Estimates for ideal, clean interfaces

surrogate r²SCAN+rVV10 gives β-Co(100)/Ti<sub>9</sub>Se<sub>2</sub>(010) a work of separation W<sub>sep</sub> of 3.48 J/m2.
surrogate r²SCAN+rVV10 gives titanium disilicide (001) (Fddd)/dicobalt boride (211) a work of separation W<sub>sep</sub> of 4.09 J/m2.
surrogate r²SCAN+rVV10 gives Pnma PtGe(101) on Immm RbO(011) (remark: this method failed a lab check: work of separation) a work of separation W<sub>sep</sub> of 0.57 J/m2.
surrogate r²SCAN+rVV10 gives Fddd TiSi2(111) on Fm-3m CdO(100) (remark: this method failed a lab check: work of separation) a work of separation W<sub>sep</sub> of 1.62 J/m2.